Learned estimates of DFT results (not simulated directly):

Q: What does ML-r2SCAN+rVV10 give for 1L ZrSe₃ in contact with PtTe₂?
A: The W_ad (unrelaxed) is 0.4 J/m^2.

Q: What does ML-r2SCAN+rVV10 give for monolayer SnSe2 on PtTe?
A: The W_ad (unrelaxed) is 0.3 J/m^2.

Task: estimate the ML-r2SCAN+rVV10 result for 1L phosphorene in contact with Zr(10-10).
Answer: W_ad (unrelaxed) 6.0 J/m^2

Task: estimate the ML-r2SCAN+rVV10 result for 1L GeSe in contact with Pt₃Sn(111).
Answer: W_ad (unrelaxed) 1.7 J/m^2

Task: estimate the ML-r2SCAN+rVV10 result for 1L Bi₂Te₃ in contact with Rh(100).
Answer: W_ad (unrelaxed) 3.1 J/m^2

Q: What does ML-r2SCAN+rVV10 give for monolayer HfSe2 on Tl(10-10)?
A: The W_ad (unrelaxed) is 0.5 J/m^2.

Q: What does ML-r2SCAN+rVV10 give for 1L PtTe₂ in contact with Sc(0001)?
A: The W_ad (unrelaxed) is 2.3 J/m^2.

Task: estimate the ML-r2SCAN+rVV10 result for 1L ZrS₂ in contact with Bi(0001).
Answer: W_ad (unrelaxed) 0.3 J/m^2

Q: What does ML-r2SCAN+rVV10 give for monolayer ZrS2 on Rh(110)?
A: The W_ad (unrelaxed) is 2.4 J/m^2.

Q: What does ML-r2SCAN+rVV10 give for monolayer GaS on Hf(0001)?
A: The W_ad (unrelaxed) is 5.5 J/m^2.

Task: estimate the ML-r2SCAN+rVV10 result for 1L SnSe in contact with Nb₂CS₂.
Answer: W_ad (unrelaxed) 0.4 J/m^2

Task: estimate the ML-r2SCAN+rVV10 result for 1L TiS₃ in contact with Ca₂N.
Answer: W_ad (unrelaxed) 2.9 J/m^2

Q: What does ML-r2SCAN+rVV10 give for monolayer MoSSe (Se side down) on Ni(100)?
A: The W_ad (unrelaxed) is 1.5 J/m^2.

Q: What does ML-r2SCAN+rVV10 give for 1L GeSe in contact with Pt(111)?
A: The W_ad (unrelaxed) is 2.2 J/m^2.

Q: What does ML-r2SCAN+rVV10 give for 1L MoTe₂ in contact with RuAl(110)?
A: The W_ad (unrelaxed) is 1.5 J/m^2.

Task: estimate the ML-r2SCAN+rVV10 result for 1L PtTe₂ in contact with Sb(01-12).
Answer: W_ad (unrelaxed) 0.4 J/m^2

Task: estimate the ML-r2SCAN+rVV10 result for monolayer PtSe2 on Rh(111).
Answer: W_ad (unrelaxed) 1.8 J/m^2

Q: What does ML-r2SCAN+rVV10 give for 1L HfSe₂ in contact with Hf(10-10)?
A: The W_ad (unrelaxed) is 2.0 J/m^2.

Q: What does ML-r2SCAN+rVV10 give for 1L MoSe₂ in contact with ZrSiS?
A: The W_ad (unrelaxed) is 0.3 J/m^2.

Q: What does ML-r2SCAN+rVV10 give for 1L GaS in contact with Fe(110)?
A: The W_ad (unrelaxed) is 1.1 J/m^2.

Q: What does ML-r2SCAN+rVV10 give for 1L PdSe₂ in contact with Cu₃Au(111)?
A: The W_ad (unrelaxed) is 1.5 J/m^2.

Q: What does ML-r2SCAN+rVV10 give for 1L SnS in contact with ZrSiTe?
A: The W_ad (unrelaxed) is 0.3 J/m^2.

Q: What does ML-r2SCAN+rVV10 give for 1L PtSe₂ in contact with Y(0001)?
A: The W_ad (unrelaxed) is 3.2 J/m^2.

Task: estimate the ML-r2SCAN+rVV10 result for 1L ZrSe₂ in contact with TaSe₂.
Answer: W_ad (unrelaxed) 0.3 J/m^2